Estimates for ideal, clean interfaces

ML-r2SCAN+rVV10 gives F-43m AgI(110) on P2/c ScTaO4(110) an ideal work of separation (W_sep) of 0.3 J/m^2.
ML-r2SCAN+rVV10 predicts that the Sr(10-11)/Cd(0001) interface has an ideal work of separation (W_sep) of 1.2 J/m^2.
ML-r2SCAN+rVV10 gives the ZrB12(100)/MgIn2S4(100) interface (remark: this method failed a lab check: work of separation) an ideal work of separation (W_sep) of 1.5 J/m^2.